Output of a DFT surrogate for known or invented materials (not calculations)

According to ML-DFT (r2SCAN), Al2Au4CoPt (space group No. 123) has a lowest plasma frequency of 4.67 eV.
At the ML-r2SCAN+rVV10 level, AgPdTe4 (space group No. 12) shows a lowest plasma frequency of 4.21 eV.
According to ML-DFT (r2SCAN), AgGa5Mg6 (space group No. 65) has a lowest plasma frequency of 7.73 eV.
According to ML-DFT (r2SCAN), Al3Ge9NiPd10Sc11 (space group No. 59) has a lowest plasma frequency of 1.20 eV.